ML estimates for real and hypothetical materials (not simulated directly):

Na10O3Br4 (C2) was studied in ML-DFT-r2SCAN, where its formation energy equals -1.54 eV per atom.
Within ML-DFT-r2SCAN, SrLaTm<sub>6</sub>AlO<sub>13</sub> (I4mm) is found to have a formation energy of -3.71 eV per atom.